Machine-learning estimates for materials that may not exist

Task: estimate the ML-DFT-r2SCAN result for SrSc4NiSe6S2 [C2/c].
Answer: hole effective mass 0.96 m_e

Task: estimate the ML-r²SCAN, without spin-orbit coupling, averaged at 300 K, over all directions result for GaBiO3 [P-31m].
Answer: average effective mass of holes 1.33 m_e

Task: estimate the ML-DFT-r2SCAN result for InAlGeO5 [P2/m].
Answer: hole effective mass 3.7 m_e

Task: estimate the ML-DFT-r2SCAN result for Rb2TbCuP3O11 [P1].
Answer: hole effective mass 18.7 m_e

Task: estimate the ML-r²SCAN+U result for MnNbO4 [I41md].
Answer: hole effective mass 2.22 m_e

Q: What does ML-r²SCAN+rVV10 give for Ba4Pr3ErAu4S12 [R-3]?
A: The hole effective mass is 1.23 m_e.

Task: estimate the ML-DFT-r2SCAN result for K2Si30B9C30N7 [P63/mmc].
Answer: hole effective mass 1.05 m_e

Q: What does ML-DFT-r2SCAN give for RaYF5 [C2/c]?
A: The hole effective mass is 7.8 m_e.

Task: estimate the ML-DFT-r2SCAN result for Ba5Ca7S3O9 [P-1].
Answer: hole effective mass 2.07 m_e

Q: What does ML-r²SCAN+rVV10 give for Cr2H2Br3Cl [P3m1]?
A: The hole effective mass is 3.8 m_e.

Task: estimate the ML-r²SCAN+rVV10, without spin-orbit coupling, averaged at 300 K, over all directions result for K2Rb3Na2Ag8V5O20 [Pbam].
Answer: average effective mass of holes 2.21 m_e

Task: estimate the ML-DFT-r2SCAN result for Cs2RbPO4 [Imm2].
Answer: hole effective mass 6.3 m_e

Q: What does ML-DFT-r2SCAN give for KMg4V3O12 [P3121]?
A: The hole effective mass is 10.2 m_e.

Q: What does ML-r²SCAN+rVV10 give for B2S3 (diboron trisulfide) [R-3c]?
A: The hole effective mass is 0.90 m_e.

Task: estimate the ML-r²SCAN+U result for CsGdMnO3 [Cmcm].
Answer: hole effective mass 7.1 m_e

Q: What does ML-DFT-r2SCAN give for Zn2LiTaS4 [I-4]?
A: The hole effective mass is 1.98 m_e.

Task: estimate the ML-DFT-r2SCAN result for Rb2Na3GaSn4O11 [P1].
Answer: hole effective mass 2.60 m_e

Q: What does ML-DFT-r2SCAN give for Ca(AsF6)F [C2]?
A: The hole effective mass is 11.2 m_e.

Q: What does ML-r²SCAN+rVV10 give for K3Y2Ga4Te6P3 [Pbam]?
A: The hole effective mass is 0.53 m_e.

Q: What does ML-DFT-r2SCAN give for Cs2Be3Se4 [P21212]?
A: The hole effective mass is 1.44 m_e.

Task: estimate the ML-r²SCAN+rVV10 result for K4Th2Te3S3 [Immm].
Answer: hole effective mass 1.13 m_e

Task: estimate the ML-r²SCAN+rVV10 result for Zn4CaSe5 [I-4].
Answer: hole effective mass 1.03 m_e

Task: estimate the ML-r²SCAN, without spin-orbit coupling, averaged at 300 K, over all directions result for Cs6TaCd2NO10 [C2/m].
Answer: average effective mass of holes 8.1 m_e

Q: What does ML-DFT-r2SCAN give for Ag4B9Se9 [P-1]?
A: The hole effective mass is 1.02 m_e.

Q: What does ML-r²SCAN+rVV10 give for CsAgYCl6 [C2]?
A: The hole effective mass is 13.5 m_e.

Q: What does ML-r²SCAN+rVV10 give for Cs2K2GaSbF12 [P1]?
A: The hole effective mass is 27.8 m_e.

Q: What does ML-r²SCAN+rVV10 give for BaSm2Se4 [I-42d]?
A: The hole effective mass is 0.88 m_e.

Task: estimate the ML-r²SCAN+U result for Rb4Ba3CaTa4F24 [C2].
Answer: hole effective mass 22.0 m_e

Q: What does ML-r²SCAN+U+rVV10 give for K2LiCrBr6 [P-1]?
A: The hole effective mass is 2.49 m_e.

Q: What does ML-r²SCAN+rVV10 give for Na2HfI6 [Fm-3m]?
A: The hole effective mass is 1.03 m_e.

Q: What does ML-r²SCAN+rVV10 give for PbC12O4H10Cl2 [P-1]?
A: The hole effective mass is 4.2 m_e.

Q: What does ML-r²SCAN+rVV10 give for Cs3MnO2 [Pnnm]?
A: The hole effective mass is 12.4 m_e.